Estimated by a model fitted to DFT

{"formula": "β-BaO2H2(001) covered by face-centered cubic Pt(111)", "xc": "estimated r2SCAN+rVV10", "remark": "this method failed a lab check: work of separation", "work of separation [J/m²]": 0.89}
{"formula": "Sc(0001) on Ni2Si(100) (Co2Si structure)", "xc": "estimated r2SCAN+rVV10", "remark": "this method has passed no lab check, and failed one on pairs that react", "work of separation [J/m²]": 3.96}
{"formula": "P6/mmm LaGa2(10-11) on Pm-3m CsPbBr3(110)", "xc": "estimated r2SCAN+rVV10", "remark": "this method failed a lab check: work of separation", "work of separation [J/m²]": 0.69}
{"formula": "cubic NaCl(100) covered by orthorhombic Cr3C2(100)", "xc": "estimated r2SCAN+rVV10", "remark": "this method failed a lab check: work of separation", "work of separation [J/m²]": 0.61}
{"formula": "tetragonal Cu2S(100) covered by CuAu-type NbIr(110)", "xc": "estimated r2SCAN+rVV10", "remark": "this method failed a lab check: work of separation", "work of separation [J/m²]": 2.23}
{"formula": "cubic Cu3NbS4(100) covered by orthorhombic perovskite NaMgF3(101)", "xc": "estimated r2SCAN+rVV10", "work of separation [J/m²]": 0.71}
{"formula": "cubic GeTe(100) covered by D03 LaMg3(100)", "xc": "estimated r2SCAN+rVV10", "remark": "this method failed a lab check: work of separation", "work of separation [J/m²]": 1.76}
{"formula": "Fm-3m NbN(100) on P63/mmc Cd(0001)", "xc": "estimated r2SCAN+rVV10", "work of separation [J/m²]": 1.01}
{"formula": "ferroelectric orthorhombic HfO2(110) covered by monoclinic InTaO4(110)", "xc": "estimated r2SCAN+rVV10", "work of separation [J/m²]": 3.5}
{"formula": "tetragonal Ba3SiO5(112) covered by rhombohedral GeTe(11-20)", "xc": "estimated r2SCAN+rVV10", "work of separation [J/m²]": 0.43}
{"formula": "B2 TmTl(111) covered by Cu3Au-type NbIr3(111)", "xc": "estimated r2SCAN+rVV10", "work of separation [J/m²]": 3.51}
{"formula": "orthorhombic Sr3P4(110) covered by B2 NdCd(110)", "xc": "estimated r2SCAN+rVV10", "remark": "this method failed a lab check: work of separation", "work of separation [J/m²]": 1.38}